Surrogate-model predictions

{"formula": "Ta₃AlC₂(0001) (P6₃/mmc)/K₂S(111) (Fm3̄m) stack", "xc": "ML-r2SCAN+rVV10", "remark": "this method failed a lab check: work of separation", "work of separation [J/m²]": 0.67}
{"formula": "TiTc(111) (Pm3̄m)/NdPt₂(100) (Fd3̄m) stack", "xc": "ML-r2SCAN+rVV10", "work of separation [J/m²]": 4.05}
{"formula": "N-terminated Ta₂N(112̄1) with a Ru(0001) overlayer", "xc": "ML-r2SCAN+rVV10", "remark": "this method has passed no lab check, and failed one on pairs that react", "work of separation [J/m²]": 3.67}
{"formula": "Zr₃AlN(001) (Cmcm)/Ho(101̄1) (P6₃/mmc) stack", "xc": "ML-r2SCAN+rVV10", "work of separation [J/m²]": 2.65}
{"formula": "PrCd(110) (Pm3̄m)/Gd₂BiO₂(101) (I4/mmm) stack", "xc": "ML-r2SCAN+rVV10", "work of separation [J/m²]": 1.65}
{"formula": "NaInSe₂(011̄2) (R3̄m)/Ga₂O₃(100) (C2/m) stack", "xc": "ML-r2SCAN+rVV10", "work of separation [J/m²]": 0.22}
{"formula": "N-terminated tungsten carbide-structured TaN(0001) with an Ir(001) overlayer", "xc": "ML-r2SCAN+rVV10", "remark": "this method has passed no lab check, and failed one on pairs that react", "work of separation [J/m²]": 3.46}
{"formula": "NbAu₂(112̄0) (P6/mmm)/BaNiF₆(112̄0) (R3̄m) stack", "xc": "ML-r2SCAN+rVV10", "remark": "this method failed a lab check: work of separation", "work of separation [J/m²]": 2.17}
{"formula": "HfSi₂(111) with a Ru(0001) overlayer", "xc": "ML-r2SCAN+rVV10", "remark": "this method has passed no lab check, and failed one on pairs that react", "work of separation [J/m²]": 4.78}
{"formula": "Al(110) (Fm3̄m)/BaGeF₆(101̄0) (R3̄m) stack", "xc": "ML-r2SCAN+rVV10", "remark": "this method failed a lab check: work of separation", "work of separation [J/m²]": 0.41}
{"formula": "Ta(110) (Im3̄m)/Ni₂Si(100) (Pnma) stack", "xc": "ML-r2SCAN+rVV10", "work of separation [J/m²]": 4.5}
{"formula": "Pm-3m Ti3AlC(100) on Fm-3m ZrC(100)", "xc": "ML-r2SCAN+rVV10", "work of separation [J/m²]": 2.75}
{"formula": "ErMg(111) (Pm3̄m)/Na₂Te(111) (Fm3̄m) stack", "xc": "ML-r2SCAN+rVV10", "remark": "this method failed a lab check: work of separation", "work of separation [J/m²]": 0.89}
{"formula": "P4/nmm LaOCl(001) on Fm-3m Ba2MgWO6(100)", "xc": "ML-r2SCAN+rVV10", "work of separation [J/m²]": 0.61}
{"formula": "P63/mmc MoSe2(0001) on P4/nmm ThOSe(001)", "xc": "ML-r2SCAN+rVV10", "work of separation [J/m²]": 0.28}
{"formula": "YSi(010) (Cmcm)/ZrRu(110) (Pm3̄m) stack", "xc": "ML-r2SCAN+rVV10", "work of separation [J/m²]": 2.31}
{"formula": "Li₂ZrF₆(202̄1) (P3̄1m)/KI(100) (Fm3̄m) stack", "xc": "ML-r2SCAN+rVV10", "work of separation [J/m²]": 0.17}
{"formula": "Mo₂N(001) (I4₁/amd)/LaPd₃(100) (Pm3̄m) stack", "xc": "ML-r2SCAN+rVV10", "work of separation [J/m²]": 3.46}
{"formula": "Ni(100) (Fm3̄m)/FeAl₆(111) (Cmcm) stack", "xc": "ML-r2SCAN+rVV10", "work of separation [J/m²]": 4.44}
{"formula": "TiSi(110) with an Au(111) overlayer", "xc": "ML-r2SCAN+rVV10", "remark": "this method has passed no lab check, and failed one on pairs that react", "work of separation [J/m²]": 2.5}
{"formula": "RbGeI₃(100) (Pm3̄m)/SrS(100) (Fm3̄m) stack", "xc": "ML-r2SCAN+rVV10", "work of separation [J/m²]": 0.33}
{"formula": "Co₃O₄(100) (Fd3̄m)/PdSe₂(001) (Pbca) stack", "xc": "ML-r2SCAN+rVV10", "work of separation [J/m²]": 0.95}
{"formula": "LiPd(101̄0) (P6̄m2)/Ti₆O(0001) (P3̄1c) stack", "xc": "ML-r2SCAN+rVV10", "work of separation [J/m²]": 4.17}
{"formula": "TiC(100) (Fm3̄m)/BiI₃(0001) (R3̄) stack", "xc": "ML-r2SCAN+rVV10", "remark": "this method failed a lab check: work of separation", "work of separation [J/m²]": 0.36}